# Approximate values from a learned model for materials that may not exist

ML-r²SCAN+rVV10 run on two-layer InTe slab (remark: this method failed a lab check) finished: work of separation = 0.229 J/m²
ML-HSE06+SOC run on Ga0.8125Al0.1875As/In0.25Ga0.75As0.625Sb0.375 heterostructure (substrate: InP(001)) (remark: this method failed a lab check) finished: hole barrier from the first layer into the second = -0.32 eV
ML-r2SCAN meta-GGA run on (100) Ca2YMgMnBi surface [#8] finished: surface energy = 0.69 J/m2
ML-r2SCAN meta-GGA run on amorphous 70.1SiO2-29.9La2O3 (mol%) (remark: a learned potential made the glass) finished: predicted gap with tail states = 4.56 eV
ML-r²SCAN+rVV10 run on ZrSnTe4 [#36] finished: bulk modulus = 25.9 GPa
ML-r2SCAN meta-GGA run on BaAl2Ge [#62] finished: predicted band gap = 0.00 eV
ML-r2SCAN meta-GGA run on (201) AgAl5S8 surface [#51] finished: ionization potential = 5.99 eV
ML-r²SCAN+rVV10 run on amorphous 76.2HfO2-18SiO2-5.8Al2O3 (mol%) (remark: a learned potential made the glass) finished: Young's modulus = 134 GPa
ML-r²SCAN+rVV10 run on Li2Sn2O3 [I213] finished: bulk modulus = 40.0 GPa
ML-r²SCAN with HSE06's shift run on amorphous Mo92B8 oxide (remark: a learned potential made the glass; this method failed a lab check) finished: predicted Tauc gap = 3.89 eV
ML-r2SCAN meta-GGA run on ScGaSiO5 [P-1], (10-1) surface finished: surface energy = 1.02 J/m2
ML-r²SCAN on a learned potential's paths run on Sc3Pd12Zn [P4/mmm], Pd migration by the interstitial mechanism, path: the easiest finished: migration barrier = 0.31 eV
ML-r²SCAN and r²SCAN+rVV10 run on BaCa5Te6 [#12] finished: static dielectric constant = 11.7
ML-r2SCAN meta-GGA run on Ba11Ga12Sn12As12Pd8 [#35] finished: bulk modulus = 59 GPa
ML-r2SCAN meta-GGA run on LaPt2/ZnO (10-10) Schottky junction finished: interface energy = -1.17 J/m²
ML-r²SCAN+rVV10 with HSE06 band edges run on Ni (111)/SnO2 (101) (rutile type) interface finished: electron barrier = 0.05 eV